V<sub>2</sub>CrNi (space group P4/mmm); ML-DFT-r2SCAN; plasma frequency 4.1 eV
Ba<sub>3</sub>W<sub>2</sub>O<sub>9</sub> (space group R-3c), point defect V<sub>W</sub>[0], at the W-rich extreme; ML-DFT-r2SCAN; formation enthalpy 12.6 eV
monoclinic SrNb<sub>2</sub>O<sub>6</sub>(010)/orthorhombic PbBr<sub>2</sub>(001); ML-r2SCAN+rVV10 (remark: this method failed a lab check); interface separation energy 0.6 J/m2
melt-quenched amorphous Ge–Si–Te (35 at.% Ge, 19 at.% Si and 46 at.% Te); ML-r2SCAN+D3 (remark: a learned potential made the glass); formation energy 0.1 eV per atom
tetragonal NbAs(001)/orthorhombic BaH<sub>2</sub>(100); ML-r2SCAN+rVV10 with HSE06 band edges (remark: this method failed a lab check); E<sub>c</sub> − E<sub>F</sub> at the interface 1.1 eV
RaMgF<sub>4</sub> (space group Cmcm); ML-DFT-r2SCAN; m<sub>h</sub>* 6 m_e
Be<sub>15</sub>WO<sub>16</sub> (space group Cm); ML-DFT-HSE06; estimated VBM–CBM gap 2.3 eV
Sc17RuW3O36 (space group P1); ML-DFT-r2SCAN; rigidity modulus 82 GPa
Al<sub>5</sub>As<sub>3</sub>S<sub>3</sub> (space group Pmm2), point defect C<sub>As</sub>; ML-DFT-HSE06 (remark: further charges may be stable); transition level ε(0/−) measured from the VBM 0.1 eV
Gd2WO6 (space group P-31m); ML-DFT-r2SCAN (remark: without LO-TO splitting); top zone-centre optical mode 802 cm^-1
SrAgAu (space group Pnma), (001) surface; ML-DFT-r2SCAN; specific surface energy 0.8 J/m2
RbCo<sub>3</sub>Cr<sub>2</sub>O<sub>8</sub>(OH)<sub>6</sub> (space group R-3m); ML-DFT-r2SCAN; effective mass of electrons 6 m_e
amorphous HfO<sub>2</sub> with a LuTi overlayer; ML-DFT-r2SCAN (remark: a learned potential made the glass; this method failed a lab check); Φ<sub>m</sub>,eff 3.3 eV
LuY<sub>5</sub>N<sub>6</sub> (space group C2/m); ML-DFT-r2SCAN; static dielectric constant 98
Ca3PdGa3Si2 (space group P-62m); ML-DFT-r2SCAN; incompressibility 70 GPa
Mg<sub>2</sub>P<sub>5</sub> (space group F-43m), point defect V<sub>Mg</sub>[0], at the Mg-rich extreme; ML-DFT-r2SCAN; formation enthalpy 3.2 eV